ML-DFT-r2SCAN gives tetragonal BaSr2Gd6S12 in I-42m (at 300 K) a κ_L (isotopically pure) of 1.37 W m-1 K-1.
ML-r²SCAN+rVV10 predicts that non-crystalline In0.81Sn0.12Al0.07O1.56 (remark: a learned potential made the glass) has a dens. of 6.66 g/cm^3.
ML-r²SCAN+rVV10 gives triclinic Ga2Si4O11 in P-1 a modulus of rigidity of 36.0 GPa.
ML-DFT-r2SCAN gives the (010) face of orthorhombic Hf4Re3Al in Pmmm a γ_surf of 2.44 J/m².